compound & space group & case & theory & remark & result \\
\hline
orthorhombic PtFeO(SeO3) & #62 & - & ML-r²SCAN+U+rVV10 & - & predicted band-gap energy 1.16 eV \\
Ba2Sr4Pd5Au2 & P6/mmm & - & ML-DFT (r2SCAN) & - & electrical resistivity at 300 K 27.1 μΩ·cm \\
film of Re on Cd2SeTe(001) & - & - & ML-DFT (r2SCAN) & - & specific interface energy γi 1.49 J m-2 \\
ScOCl & Pmmn & temperature: 300 & ML-r²SCAN+rVV10 & - & isotopically pure average lattice thermal conductivity at 300 K (r2SCAN, BTE) 8.4 W/mK \\
(10-12) hexagonal Sc2Ga4O9 surface & #193 & from the bulk band edges & ML-hybrid DFT (HSE06) & - & VBM depth below vacuum 8.26 eV \\
crystalline Ti3Ru/amorphous ZrO2 interface, interfacial oxygen 7 nm⁻² & - & - & ML-DFT (r2SCAN) & a learned potential made the glass & unrelaxed work of separation 4.10 J m-2 \\
monolayer GeSe on In(101) & - & - & ML-r²SCAN+rVV10 & - & unrelaxed work of separation W_sep 0.54 J m-2 \\
In0.8125Al0.1875As0.5P0.5–In0.8125Ga0.1875P heterointerface on a (001) InP substrate & - & - & ML-HSE06 with spin–orbit coupling & this method failed a lab check & conduction-band offset (In0.8125Ga0.1875P minus In0.8125Al0.1875As0.5P0.5) 0.02 eV \\
La-doped Y2O3 glass (13 cation % La) & - & - & ML-r²SCAN+rVV10 & a learned potential made the glass & E_form -3.77 eV/atom \\
Al6O3N4 & C2/m & - & ML-hybrid DFT (HSE06) & - & predicted band-gap energy 4.56 eV \\
monoclinic FeCu & #12 & - & ML-DFT (r2SCAN) & - & free-carrier plasma frequency 6.45 eV \\
Au(Zn) alloy at 800 K & - & - & ML-DFT (r2SCAN) & - & free energy change per solute atom on segregation from the bulk to grain boundaries -0.19 eV \\
In0.875Ga0.125As–GaAs0.9375P0.0625 heterointerface on a (001) Al0.4375Ga0.5625Sb substrate & - & - & ML-HSE06 with spin–orbit coupling & this method failed a lab check & conduction-band offset (GaAs0.9375P0.0625 minus In0.875Ga0.125As) 0.20 eV \\
Se-As-Sb-Ga glass (21 at.% As, 18 at.% Sb and 10 at.% Ga, balance Se) & - & - & ML-hybrid DFT (HSE06) & a learned potential made the glass & predicted electronic band gap ignoring tail states 1.95 eV \\
monoclinic Pd4CuGe & #12 & - & ML-DFT (r2SCAN) & - & bulk modulus 169 GPa \\
β-AlGaO3–β-Al0.75In0.25GaO3 heterointerface on a (001) β-Al0.5Ga1.5O3 substrate & - & - & an ML model of a dielectric-dependent hybrid with spin–orbit coupling & this method failed a lab check & conduction-band offset (β-Al0.75In0.25GaO3 minus β-AlGaO3) -0.52 eV \\
monoclinic Na6GaNi3O8 & #15 & - & ML-r²SCAN+U & - & bulk modulus 100 GPa \\
non-crystalline Co-Si-P (12 at.% Si and 8 at.% P, balance Co) & - & - & ML-DFT (r2SCAN) & a learned potential made the glass; the modulus is about 15% above a fully relaxed glass's & Young's modulus E 166 GPa \\
cubic ScTiFe4 & #216 & - & ML-DFT (r2SCAN) & - & free-carrier plasma frequency 3.63 eV \\
interface between amorphous Sc2Ti2O7 and Si & - & - & ML-r²SCAN with hybrid band edges & a learned potential made the glass; this method failed a lab check & conduction-band offset (Sc2Ti2O7 minus Si) 0.48 eV \\
Mn2V2C3 & P21/m & (102) surface & ML-r²SCAN+rVV10 & - & surface energy γ 2.01 J m-2 \\
monoclinic Nb2MoS6 & #12 & - & ML-hybrid DFT (HSE06) & - & predicted band-gap energy 0.00 eV \\
Ca5Nb4As2O20 & P3m1 & at 300 K & ML-DFT (r2SCAN) & - & monoisotopic lattice thermal conductivity 1.81 W/mK \\
trigonal InSiTe3 & #162 & - & ML-r²SCAN and r²SCAN+rVV10 & - & optical dielectric constant 10.9 \\
tetragonal Ag4NiF6 & #128 & - & ML-r²SCAN+U & - & conduction-band effective mass 0.48 m_0 \\
tetragonal Ca5Ir2Bi & #140 & - & ML-DFT (r2SCAN) & - & free-carrier plasma frequency 2.02 eV \\
bilayer Au2Te3O10 & - & - & ML-r²SCAN+rVV10 & this method failed a lab check & work of separation W_sep 0.583 J m-2 \\
BaPtAuBi2 & P21/m & - & ML-r²SCAN+rVV10 & - & E_form -0.64 eV/atom \\
amorphous SiO2–HfO2 dielectric stack incorporating a layer of Al–La–O with cation fractions of 75% Al and 25% La & - & - & ML-DFT (r2SCAN) & a learned potential made the glass; this method failed a lab check; the HfO2 is largely crystalline & Vth change -0.162 V \\
Ag3AsS4(010) [Pmn21] on a ZrSiO4(110) [I41/amd] substrate & - & - & ML-r²SCAN+rVV10 & this method failed a lab check & W_sep 0.42 J m-2 \\
orthorhombic Y3Ni2Si3 & #63 & neutral point defect v(Si), Si-rich regime & ML-DFT (r2SCAN) & - & E_form 2.89 eV \\
As-Ti-Ge-Se glass (26 at.% Ti, 18 at.% Ge and 18 at.% Se, balance As) & - & - & ML-r²SCAN with HSE06's shift & a learned potential made the glass; this method failed a lab check & predicted Tauc optical gap 1.54 eV \\